Wherever a method is named below, the value is a machine-learned estimate of what it would give, not a calculation or measurement. Some random noise has been added.

The estimated DFT (r2SCAN) prediction for the interfacial segregation energy (energy at the preferred interface site, taking the semiconductor interior as zero) of indium occupying one Si site at the Si(111) face beneath a layer of Lu (hcp) (remark: an idealized interface) is about -2.2 eV.
The estimated hybrid DFT (HSE06) functional places the binding energy Eb (energy cost of separating the pair) for neutral defects for a defect pair of interstitial Nb and interstitial vanadium in elemental silicon (Si) at 0.87 eV.
Our estimated hybrid DFT (HSE06) estimate of the binding energy for neutral pair from neutral constituents (positive if bound) for Ag$_\text{i}$-Cr$_\text{Ca}$ in calcium fluoride (Fm-3m) is 1.21 eV.
Modelling interstitial Ag next to interstitial Li in diamond-cubic Ge (Fd-3m) with estimated hybrid DFT (HSE06), one finds that the binding energy (positive if they attract) (between neutral defects) is 0.8 eV.
Based on estimated DFT (r2SCAN), the work of separation (relaxed, with the impurity staying on whichever surface gives the lower energy) for an interface holding an amount of fluorine equivalent to 3/4 ML between TiAl(101) and Hf-terminated SrHfO₃(010) (remark: not checked against measurements) is estimated at 0.4 J/m2.
The Eb (neutral pair from neutral constituents, positive means attraction) obtained with estimated hybrid DFT (HSE06) for the (Ge_Mo + Si_S) complex in 2H-molybdenum disulfide is 1.2 eV.
With exchange and correlation described by estimated hybrid DFT (HSE06), the pairing energy for neutral defects (positive means attraction) for the Na_{Si}-Hf_{Si} associate in diamond cubic silicon (Fd3̄m, no. 227) is 2.7 eV.
Based on estimated DFT (r2SCAN), the film-substrate work of separation (including relaxation, with the impurity remaining on the surface where it is more stable) for an overlayer of Rh(001) on corundum-type Al₂O₃(0001) with 2.0 hydrogen atoms per square nanometre at the buried interface (remark: not checked against measurements) is estimated at about 1.1 J/m2.
When MgF₂(101) coated with Nb(110), with 13.1 atoms of sulfur per square nanometre at the boundary (remark: this method failed a lab check: a work of adhesion's change between two substrates) is treated with estimated r2SCAN+rVV10, the separation energy per unit area (after relaxation, impurity kept on the side that minimizes the energy) is about 0.44 J/m2.
